Estimates for ideal, clean interfaces

AgMg(110) on MoN(10−11) (δ-MoN structure); surrogate r²SCAN+rVV10 (remark: this method has passed no lab check, and failed one on pairs that react); work of separation: 2.4 J/m²
RuO$_{2}$(100)/Zn$_{2}$V$_{2}$O$_{7}$(111); surrogate r²SCAN+rVV10 (remark: this method failed a lab check: work of separation); work of separation: 1.5 J/m²
CoAl(111)/Ti$_{2}$InN(0001); surrogate r²SCAN+rVV10; work of separation: 5.1 J/m²
Pd(001)/B-terminated MoB$_{2}$(0001) (rhombohedral MoB$_{2}$ structure) interface; surrogate r²SCAN+rVV10 (remark: this method has passed no lab check, and failed one on pairs that react); work of separation: 4.1 J/m²
R-3c Zr3O(0001) on Cmcm SrSn(010); surrogate r²SCAN+rVV10; work of separation: 1.4 J/m²
Ta$_{3}$Al$_{2}$C(100)/LaNi$_{2}$(100); surrogate r²SCAN+rVV10; work of separation: 3.9 J/m²
ThIr$_{5}$(10$\bar{1}$0)/LuRh$_{2}$(111); surrogate r²SCAN+rVV10; work of separation: 4.4 J/m²
SrTl(110)/TiN(100); surrogate r²SCAN+rVV10; work of separation: 1.1 J/m²
Ir(111)/MoSi-terminated Mo$_{3}$Si(001) (A15 structure) interface; surrogate r²SCAN+rVV10 (remark: this method has passed no lab check, and failed one on pairs that react); work of separation: 4.8 J/m²
Fm-3m Ag(100) on Pm-3m CsPbBr3(100); surrogate r²SCAN+rVV10 (remark: this method failed a lab check: work of separation); work of separation: 0.6 J/m²
NiSi$_{2}$(111)/BaO$_{2}$H$_{2}$(001); surrogate r²SCAN+rVV10 (remark: this method failed a lab check: work of separation); work of separation: 1.1 J/m²
I4/mmm In(001) on Pm-3m YbIn(110); surrogate r²SCAN+rVV10; work of separation: 1.4 J/m²
ZrB$_{2}$(0001)/BP(111)B; surrogate r²SCAN+rVV10 (remark: this method failed a lab check: work of separation); work of separation: 4.1 J/m²
Pm-3m VTc(110) on I4/mcm Zr2Ni(101); surrogate r²SCAN+rVV10; work of separation: 4.2 J/m²
Fdd2 Y3Ge5(001) on P4/nmm LaOF(001); surrogate r²SCAN+rVV10 (remark: this method failed a lab check: work of separation); work of separation: 1.3 J/m²
I41md NbAs(103) on P42/mnm GeO2(110); surrogate r²SCAN+rVV10 (remark: this method failed a lab check: work of separation); work of separation: 0.6 J/m²
VB(010)/cubic ZrO$_{2}$(110); surrogate r²SCAN+rVV10 (remark: this method failed a lab check: work of separation); work of separation: 2.5 J/m²
Mo$_{3}$Si(100)/TiW(100) [bcc (100)]; surrogate r²SCAN+rVV10; work of separation: 4.8 J/m²
Co(0001)/LiGaO$_{2}$(010) (β-NaFeO2 structure) interface; surrogate r²SCAN+rVV10 (remark: this method failed a lab check: a work of adhesion's change between two substrates); work of separation: 1.7 J/m²
MnTiO$_{3}$(0001)/GaSe(0001) (P6$_{3}$/mmc); surrogate r²SCAN+rVV10; work of separation: 0.4 J/m²
Na(110) on SiO2(111) (α-cristobalite structure); surrogate r²SCAN+rVV10 (remark: this method failed a lab check: a work of adhesion's change between two substrates); work of separation: 1.1 J/m²
Pm-3m MgAg(110) on P63/mmc InGaO3(0001); surrogate r²SCAN+rVV10 (remark: this method failed a lab check: work of separation); work of separation: 2 J/m²
P63/mmc RhTe(10-10) on Pnma P2O5(100); surrogate r²SCAN+rVV10 (remark: this method failed a lab check: work of separation); work of separation: 0.2 J/m²
P4132 Mo3Al2C(110) on P63/mmc Zn(0001); surrogate r²SCAN+rVV10; work of separation: 2.7 J/m²